Machine-learning estimates, not calculations

corundum (aluminium oxide), defect pair of Sn incorporated on the Al sublattice and the N interstitial / ML-estimated DFT-HSE06 (remark: shallow levels aren't counted) / E(+1/0) - E_VBM: 2.91 eV